According to ML-HSE, interstitial fluorine (Fᵢ) in elpasolite Rb₂NaGaF₆ (remark: further charges may be stable) has a (+/0) charge transition level above the VBM of 1.0 eV.
According to ML-HSE, fluorine incorporated on the oxygen sublattice (F_O) in monoclinic K₆Si₂O₇ [P2₁/c] (remark: further charges may be stable) has a (+/0) charge transition level above the VBM of 4.4 eV.
At the ML-HSE level, V on Cu's site in Cu2AgSiTe3Se [P21/c] (remark: further charges may be stable) shows a (+/0) charge transition level above the VBM of 0.8 eV.
According to ML-HSE, calcium incorporated on the silver sublattice (Ca_Ag) in triclinic AgMoO₄Br [P-1] (remark: further charges may be stable) has a (+/0) charge transition level above the VBM of 1.3 eV.
At the ML-HSE level, iodine incorporated on the tellurium sublattice (I_Te) in tetragonal RbAg₅Te₃ [P4₂/mnm] (remark: further charges may be stable) shows a (+/0) charge transition level above the VBM of 0.5 eV.
According to ML-r2SCAN with HSE06 band edges, phosphorus incorporated on the nitrogen sublattice (P_N) in orthorhombic Zn₂VN₃ [Cmc2₁] (remark: further charges may be stable) has a (+/0) charge transition level above the VBM of 0.7 eV.
According to ML-r2SCAN+rVV10 with HSE06 band edges, Te vacancy in Ca2OTe [P4/nmm] (remark: further charges may be stable) has a (+/0) charge transition level above the VBM of 2.2 eV.
At the ML-HSE level, bromine incorporated on the sulfur sublattice (Br_S) in tetragonal strontium trisulfide [P-42₁m] (remark: further charges may be stable) shows a (+/0) charge transition level above the VBM of 0.8 eV.
According to ML-r2SCAN+rVV10 with HSE06 band edges, Al on Zn's site in Cd3ZnS4 [I-42m] (remark: further charges may be stable) has a (+/0) charge transition level above the VBM of 2.3 eV.
At the ML-DD-RSH-CAM level, Li on Ca's site in Ca2SiO4 [Pnma] (remark: further charges may be stable) shows a (+/0) charge transition level above the VBM of 1.4 eV.
At the ML-HSE level, neodymium incorporated on the cadmium sublattice (Nd_Cd) in monoclinic Li₂CdGeTe₃Se [Cm] (remark: further charges may be stable; 4f levels left out) shows a (+/0) charge transition level above the VBM of 1.4 eV.
According to ML-DD-RSH-CAM, antimony incorporated on the tellurium sublattice (Sb_Te) in monoclinic Mg₃TeSe₂ [Cc] (remark: further charges may be stable) has a (+/0) charge transition level above the VBM of 1.1 eV.
At the ML-DD-RSH-CAM level, hydrogen at an interstitial site (Hᵢ) in orthorhombic yttrium(III) fluoride [Pnma] (remark: further charges may be stable) shows a (+/0) charge transition level above the VBM of 8.2 eV.
At the ML-DD-RSH-CAM level, interstitial phosphorus (Pᵢ) in trigonal BaCd₂P₂ [P-3m1] (remark: further charges may be stable) shows a (+/0) charge transition level above the VBM of 0.7 eV.
At the ML-r2SCAN+rVV10 with HSE06 band edges level, nickel incorporated on the gold sublattice (Ni_Au) in orthorhombic K₂AuP [Cmcm] (remark: further charges may be stable) shows a (+/0) charge transition level above the VBM of 0.3 eV.
At the ML-r2SCAN with HSE06 band edges level, nickel incorporated on the gallium sublattice (Ni_Ga) in orthorhombic monocalcium gallate [Pna2₁] (remark: further charges may be stable) shows a (+/0) charge transition level above the VBM of 1.3 eV.
At the ML-HSE level, chromium incorporated on the boron sublattice (Cr_B) in monoclinic B₂₂P₄S₃ [C2/m] (remark: further charges may be stable) shows a (+/0) charge transition level above the VBM of 0.7 eV.
At the ML-r2SCAN with HSE06 band edges level, a rubidium monovacancy (V_Rb) in orthorhombic Rb₅SnP₃ [Pnma] (remark: further charges may be stable) shows a (+/0) charge transition level above the VBM of 0.2 eV.
According to ML-DD-RSH-CAM, interstitial Tb in TbIrSe3 [Cmcm] (remark: further charges may be stable; 4f levels left out) has a (+/0) charge transition level above the VBM of 0.9 eV.
At the ML-DD-RSH-CAM level, Sn on Mg's site in MgSnO3 [R-3] (remark: further charges may be stable) shows a (+/0) charge transition level above the VBM of 5.2 eV.
According to ML-HSE, zinc incorporated on the cadmium sublattice (Zn_Cd) in monoclinic Cu₂CdSnSe₂S₂ [C2] (remark: further charges may be stable) has a (+/0) charge transition level above the VBM of 0.0 eV.
According to ML-HSE, zirconium incorporated on the yttrium sublattice (Zr_Y) in hexagonal Y₃CuGeSe₇ [P6₃] (remark: further charges may be stable) has a (+/0) charge transition level above the VBM of 1.7 eV.
According to ML-HSE, silicon incorporated on the gallium sublattice (Si_Ga) in cubic ordered Ga₀.₂₅Al₀.₇₅P [P-43m] (remark: further charges may be stable) has a (+/0) charge transition level above the VBM of 2.2 eV.
At the ML-r2SCAN with HSE06 band edges level, chlorine incorporated on the oxygen sublattice (Cl_O) in tetragonal Ba₄Sn₃O₁₀ [I4/mmm] (remark: further charges may be stable) shows a (+/0) charge transition level above the VBM of 3.1 eV.